Estimated by a model fitted to DFT

ML-HSE06 predicts that P on the Hf site paired with interstitial Cu in monoclinic HfO2 has an energy gain upon P_Hf(-1) + Cu_i(+1) → P_Hf–Cu_i(0) of 1.62 eV.